Estimated by a model fitted to DFT

Formula  Theory  Remark  Result
cubic YPd3 (110) on cubic Co2MnSi (110)  ML-estimated r2SCAN+rVV10  -  work of separation per unit area 3.8 J/m²
Pnma Nb2C(100) on Pnma Sr2Si(100)  ML-estimated r2SCAN+rVV10  this method failed a lab check: work of separation  work of separation per unit area 1.9 J/m²
hexagonal Ti (0001) on orthorhombic CaAg (010)  ML-estimated r2SCAN+rVV10  -  work of separation per unit area 2 J/m²
B2 TbMg (110) on AlB2-type YSi2 (11-20)  ML-estimated r2SCAN+rVV10  -  work of separation per unit area 1.8 J/m²
Ibam Ti6Ge5(010) on P63/mmc Zr(10-10)  ML-estimated r2SCAN+rVV10  -  work of separation per unit area 3.6 J/m²
cubic HoTl (111) on γ-AgI (111)B  ML-estimated r2SCAN+rVV10  this method failed a lab check: work of separation  work of separation per unit area 1.4 J/m²
Ga (010)/LiF (001) (rock salt structure) interface  ML-estimated r2SCAN+rVV10  this method failed a lab check: a work of adhesion's change between two substrates  interface separation energy 0.2 J/m²
trigonal NiTe2 (0001) on hexagonal BN (0001)  ML-estimated r2SCAN+rVV10  this method failed a lab check: work of separation  work of separation per unit area 0.3 J/m²
Im-3m W(100) on P-31c Ti3O(10-10)  ML-estimated r2SCAN+rVV10  -  work of separation per unit area 4.7 J/m²
hexagonal La10Si8O3 (10-10) on hexagonal Cr2AlC (0001)  ML-estimated r2SCAN+rVV10  -  work of separation per unit area 3.1 J/m²
In (101)/In2O3 (11−20) (corundum structure) interface  ML-estimated r2SCAN+rVV10  this method failed a lab check: a work of adhesion's change between two substrates  interface separation energy 1 J/m²
rock-salt HgPo (100) on cubic ScSe (100)  ML-estimated r2SCAN+rVV10  -  work of separation per unit area 1.2 J/m²
cubic HoTl (110) on hexagonal WC (10-10)  ML-estimated r2SCAN+rVV10  -  work of separation per unit area 3.2 J/m²
cubic YMg (110) on monoclinic Nb2Se (100)  ML-estimated r2SCAN+rVV10  -  work of separation per unit area 2.1 J/m²
cubic ZrRh3 (100) on cubic TiW (100) [bcc (100)]  ML-estimated r2SCAN+rVV10  -  work of separation per unit area 5.7 J/m²
monoclinic Bi2O3 (010) on cubic HfO2 (110)  ML-estimated r2SCAN+rVV10  -  work of separation per unit area 0.9 J/m²